ML estimates for known or invented materials:

When TmCuPb (Pmm2) is calculated with ML-r2SCAN meta-GGA, the ħω_p is 2.2 eV. We ran ML-r2SCAN meta-GGA on HfAgGa (P-6m2) and found that its ħω_p is 3.4 eV. We ran ML-r2SCAN meta-GGA on the Mg-Pd-Al compound Mg5Pd6Al (Immm, no. 71) and found that its ħω_p is 6.8 eV. When the Ca-Y-Zn compound CaYZn10 (Pmmm, no. 47) is calculated with ML-r2SCAN meta-GGA, the ħω_p is 5.2 eV. When RhIr2Sn4 (C2/m) is calculated with ML-r2SCAN meta-GGA, the ħω_p is 4.5 eV. We ran ML-r2SCAN meta-GGA on ZrAuPb (P63/mmc) and found that its ħω_p is 2.9 eV. We ran ML-r2SCAN meta-GGA on the U-Cr-Al compound UCrAl (Amm2, no. 38) and found that its ħω_p is 1.7 eV. We ran ML-r2SCAN meta-GGA on the Y-Ni-Ga compound Y3NiGa5 (P-4, no. 81) and found that its ħω_p is 2.5 eV. We ran ML-r2SCAN meta-GGA on the La-Ga-Ir-Sn compound La2GaIr4Sn3 (P-4m2, no. 115) and found that its ħω_p is 3.5 eV. When Sr2Co2CP2 (C2/m, no. 12) is calculated with ML-r2SCAN meta-GGA, the ħω_p is 2.7 eV. We ran ML-r2SCAN meta-GGA on LaMn2Co2Si6Ru (P21/m, no. 11) and found that its ħω_p is 2.1 eV. When the Zr-Ta-Fe compound Zr3TaFe4 (P4/mmm, no. 123) is calculated with ML-r2SCAN meta-GGA, the ħω_p is 3.7 eV.